ML-r2SCAN gives MgYRu in I4mm an absorptive part ε$_{2}$ of the interband dielectric function averaged from 800 to 2500 nm of 22.7.

ML-r2SCAN gives Sr3Bi2O in Cmcm an absorptive part ε$_{2}$ of the interband dielectric function averaged from 800 to 2500 nm of 1.6.